Learned estimates of DFT results:

a-Ga13In13Te74 | ML-r2SCAN+rVV10 (remark: a learned potential made the glass) | tensile modulus: 23.0 GPa